Values estimated by a neural network for known or invented materials.

At the ML-r2SCAN+rVV10 level, C11H12ClN in P-1 shows a m$_{e}$* of 5.2 mₑ.
At the ML-r2SCAN+rVV10 level, C$_{5}$H$_{2}$ReN$_{5}$ in Pna2$_{1}$ shows a m$_{e}$* of 5.9 mₑ.
According to ML-r2SCAN+rVV10, C11H12S6 in P-1 has a m$_{e}$* of 3.8 mₑ.
At the ML-r2SCAN+rVV10 level, CsH$_{2}$SBr in Pmma shows a m$_{e}$* of 0.47 mₑ.
At the ML-r2SCAN level, Sr2NbN3 in Cmc21 shows a m$_{e}$* of 0.87 mₑ.
At the ML-r2SCAN level, Tl4GeO3 in Cc shows a m$_{e}$* of 0.49 mₑ.
At the ML-r2SCAN level, PaRbOS$_{2}$ in Cmcm shows a m$_{e}$* of 12.1 mₑ.
At the ML-r2SCAN level, NbCoSr$_{3}$N$_{4}$ in Pnna shows a m$_{e}$* of 1.69 mₑ.